Estimates for ideal, clean interfaces

Formula; Method; Remark; Work of separation [J/m²]
Nb3B2(111) on a barium zinc fluoride (010) substrate; ML-predicted r2SCAN+rVV10; this method failed a lab check: work of separation; 0.9
Ba(110) on LiTaO3(10−10) (lithium niobate structure); ML-predicted r2SCAN+rVV10; this method failed a lab check: a work of adhesion's change between two substrates; 1.2
P-3m1 Ge2As2Te5(0001) on P42/nmc ZrO2(100); ML-predicted r2SCAN+rVV10; -; 0.5
LaRh2(111) on a NbGa3(101) substrate; ML-predicted r2SCAN+rVV10; -; 3